Rough figures, taken from calculations and perturbed at random

[approximate HSE06] Ga2O3, F_O + V_O complex [+3], β-phase (remark: The guest and the vacancy have formal charges of one sign, so they may repel, and be kept together only by the definition): long-range migration barrier (along [0 1 0]) = 1.77 eV
[approximate r2SCAN] zircon, ZrSiO4, F_O bound to a nearest-neighbour O vacancy [+3] (remark: The r2SCAN search in 324 sites also met a path whose top is at only about 2.3 eV): hopping barrier for long-range diffusion (in all three dimensions) = 2.59 eV
[approximate r2SCAN] 3C-SiC, B interstitial, q = +3: migration energy (in all three dimensions) = 2.84 eV
[approximate HSE06] MgO, mobile interstitial K carrying total charge +1, rock-salt (remark: The lowest form's or the saddle's largest moves, in the smaller cell and then in HSE06, add up to over 0.8 Å, so HSE06's value is less sure): kinetic barrier to long-range diffusion (in all three dimensions) = 0.77 eV
[approximate HSE06] In2O3, Hf_i in charge state +4, bixbyite (remark: In r2SCAN a form with the displaced host atom further from the guest, or the host further rearranged, lies up to 0.9 eV below the lowest compact form): long-range migration barrier (in all three dimensions) = 1.13 eV
[approximate r2SCAN] BN, W on interstitial sites with charge +2, hexagonal, unpaired electrons: 2: energy barrier for diffusion (excluding formation) (within the (0 0 1) plane) = 1.65 eV
[approximate HSE06] Al2O3, +3 state of Cl(O) diffusing via V(O), corundum: energy barrier for diffusion (excluding formation) (in all three dimensions) = 2.2 eV
[approximate r2SCAN] diamond-cubic Si (Fd-3m), diffusion of interstitial vanadium, +2 charge state, unpaired electrons: 3: 3D migration barrier = 1.36 eV